Estimates for ideal, clean interfaces

1. bcc K(100) on fcc Pt(110): surrogate r2SCAN+rVV10 work of separation W_sep 2.12 J m⁻²
2. bcc Na(100) on C15 MgCu2(110): surrogate r2SCAN+rVV10 work of separation W_sep 1.28 J m⁻²